AuAsGe3 (Pnma) by ML-rev-vdW-DF2 => predicted Eg 0.00 eV
Ca2SiO4 (Pc, #7) by ML-HSE => predicted Eg 6.01 eV
CaZn3(NH2)4F4 (P1, #1) by ML-HSE => predicted Eg 4.81 eV
CoRh3Ir4 (C2/m, #12) by ML-r²SCAN => ΔEf 0.00 eV/atom
Zr2Ni(110) (I4/mcm)/AlN(10-10) (P6_3mc), lattice match 2 by ML-r2SCAN+rVV10 with HSE06 band edges (remark: this method failed a lab check) => barrier height ΦBn 2.40 eV
CdBiSb (P1) by ML-r²SCAN => shear modulus 12.2 GPa
Li2ZnHfSe4 (Pc) by ML-r²SCAN (remark: without LO-TO splitting) => highest optical phonon frequency at Γ 344 1/cm
BaSe3 (P-42_1m, #113), Sb_Se center by ML-DD-RSH-CAM (remark: further charges may be stable) => donor level (0/+) above Ev 0.65 eV
Zr4MoC5 (R-3m, #166) by ML-r²SCAN => shear modulus 181 GPa
YPd4Au7 (P-1, #2), (001) slab by ML-r²SCAN => work function 4.97 eV
Sr2AgF6 (Cmce), F migration by the interstitial mechanism, charge: -1, path: the easiest by ML-r2SCAN on a learned potential's paths => activation energy for migration 0.36 eV
LaAcCu2O6 (R32, #155) by ML-r2SCAN+U => shear modulus 72 GPa
SrLi8CaN4 (Pm) by ML-r²SCAN => electron band mass 0.37 m0
Rh(111)/TiS3 monolayer by ML-r2SCAN+rVV10 => energy per unit area to separate the interface into unrelaxed slabs 2.44 J m⁻²
ZnBe7O8 (P-4m2, #115), O_i center by an ML model of the study of a defect (r2SCAN, against HSE06's band edges) (remark: further charges may be stable) => ΔHf of the defect at EF = E_VBM + Eg/2 in its most favorable growth limit 3.85 eV
a-Fe-B-Ti (24 at.% B and 14 at.% Ti, balance Fe) by ML-r²SCAN (remark: a learned potential made the glass; the modulus is about 15% above a fully relaxed glass's) => Young's modulus (Y) 174 GPa